Machine-learning estimates, not calculations

ZB InP, substitutional C on the P site neighboring a Fe interstitial defect (C_P–Fe_i)
functional: ML-predicted HSE06
binding energy of the complex (EF at the VBM, isolated defects minus complex): 1.14 eV

3C-SiC (F-43m), Ga on Si's site next to N on Si's site
functional: ML-predicted HSE06
binding energy of the complex (EF at midgap, isolated defects minus complex): 0.68 eV